Machine-learning estimates, not calculations

Compound  Theory  Remark  Result
Fm-3m Al(110) on Fm-3m K2SnCl6(100)  ML-r²SCAN+rVV10  this method failed a lab check: work of separation  work of separation per unit area 0.32 J/m²
Ti3Se4(11-20)/FeNi(100)  ML-r²SCAN+rVV10  -  work of separation per unit area 1.67 J/m²
P63/mmc Co(0001) on Fm-3m HfB12(111)  ML-r²SCAN+rVV10  -  work of separation per unit area 5.59 J/m²
I4/m Zr5Te4(110) on Pnma Rb2ZnCl4(010)  ML-r²SCAN+rVV10  this method failed a lab check: work of separation  work of separation per unit area 0.45 J/m²
Pm-3m RbAu(110) on Pnma Sr3GeO(100)  ML-r²SCAN+rVV10  -  work of separation per unit area 0.73 J/m²
ZnAl2O4(111)/Ta3N5(001)  ML-r²SCAN+rVV10  -  work of separation per unit area 2.79 J/m²
Cd(0001) on Ti2N(111) (anti-rutile structure)  ML-r²SCAN+rVV10  this method has passed no lab check, and failed one on pairs that react  interface separation energy 1.71 J/m²
fcc Co(100)/Ba2PdF6(100)  ML-r²SCAN+rVV10  this method failed a lab check: work of separation  work of separation per unit area 0.73 J/m²
PrHg(111)/rhombohedral LaAlO3(0001)  ML-r²SCAN+rVV10  this method failed a lab check: work of separation  work of separation per unit area 1.45 J/m²
CuZn(110) on ScPO4(100) (zircon structure)  ML-r²SCAN+rVV10  this method failed a lab check: a work of adhesion's change between two substrates  interface separation energy 0.59 J/m²
P4/mmm CuAu(110) on I4/m Ti5Se4(110)  ML-r²SCAN+rVV10  -  work of separation per unit area 1.42 J/m²
TaSi2(0001)/RbSmSe2(0001)  ML-r²SCAN+rVV10  this method failed a lab check: work of separation  work of separation per unit area 0.34 J/m²
VRh3(111)/LaZn5(0001)  ML-r²SCAN+rVV10  -  work of separation per unit area 4.09 J/m²
Zn(0001)/B-terminated ScB2(11−21)  ML-r²SCAN+rVV10  this method has passed no lab check, and failed one on pairs that react  interface separation energy 2.52 J/m²
Hf3Ge(100)/rhombohedral LaAlO3(01-12)  ML-r²SCAN+rVV10  this method failed a lab check: work of separation  work of separation per unit area 2.08 J/m²
ZrAl3(001)/CoGa(110)  ML-r²SCAN+rVV10  -  work of separation per unit area 3.21 J/m²
LiPd(10-10)/Mo2B(001)  ML-r²SCAN+rVV10  -  work of separation per unit area 3.8 J/m²
Pt(111)/GaAs(111)A  ML-r²SCAN+rVV10  this method failed a lab check: work of separation  work of separation per unit area 2.31 J/m²
KBr(100)/Cd2GeAs4(001)  ML-r²SCAN+rVV10  -  work of separation per unit area 0.23 J/m²
Fd-3m MgCu2(111) on Ccce AuSn4(001)  ML-r²SCAN+rVV10  -  work of separation per unit area 2 J/m²
Sb(01-15)/MgSiN2(010)  ML-r²SCAN+rVV10  this method failed a lab check: work of separation  work of separation per unit area 0.47 J/m²
R3m GeTe(11-20) on R-3m BaGeF6(01-12)  ML-r²SCAN+rVV10  -  work of separation per unit area 0.27 J/m²
P6/mmm TaB2(10-12) on F-43m YNiSb(110)  ML-r²SCAN+rVV10  this method failed a lab check: work of separation  work of separation per unit area 3.17 J/m²
NiFe2O4(100) [spinel (110)]/NaF(100)  ML-r²SCAN+rVV10  -  work of separation per unit area 0.61 J/m²
Pd(110)/cubic ZnS(100)  ML-r²SCAN+rVV10  this method failed a lab check: work of separation  work of separation per unit area 2.45 J/m²
CuAl(10-1)/SrSi6N8(010)  ML-r²SCAN+rVV10  this method failed a lab check: work of separation  work of separation per unit area 2.3 J/m²
MnSb(10-11)/LaCuO2(01-12)  ML-r²SCAN+rVV10  this method failed a lab check: work of separation  work of separation per unit area 1 J/m²
InTe(111)/hexagonal Si3N4(10-10)  ML-r²SCAN+rVV10  this method failed a lab check: work of separation  work of separation per unit area 1.61 J/m²
K2O(111)/Ca2AsI(0001)  ML-r²SCAN+rVV10  -  work of separation per unit area 0.26 J/m²
Cmcm ZrSi2(010) on Pm-3m Ni3Si(100)  ML-r²SCAN+rVV10  -  work of separation per unit area 5.29 J/m²
LiPb(11-20)/Sr3SnO(100)  ML-r²SCAN+rVV10  -  work of separation per unit area 1.16 J/m²
Pd5B2(201)/HfN(100)  ML-r²SCAN+rVV10  -  work of separation per unit area 2.82 J/m²